Estimates, from a fitted model

Columns: ML-estimated enthalpy of formation from the elements [eV per atom]; ML-estimated modulus of compression [GPa]; ML-estimated mean atomic volume [Å³]; ML-estimated hardness [GPa]
Ca2B3IN4: -1.4 67 15.46 6.1
Sm2Cu2Ru2Pb2O11: -1.8 121 12.74 6.0
BaNi3F8: -2.7 70 12.50 2.9
tellurium disulfide: 0.00 16.3 26.2 1.0
Nd2TeS6: -1.4 49.2 23.7 2.4
LaGe3: -0.58 67 21.6 2.2
Er8Pt3: -0.8 69 25.5 2.8
MoCa2O5: -2.8 71 14.37 4.3